Neural-network predictions for materials that may not exist (not calculations):

ML-r²SCAN+rVV10 gives a neutral Co monovacancy in rhombohedral Ti7Co6Sn7 in R3, rhombohedral (under cobalt-rich conditions) a formation energy of 0.93 eV.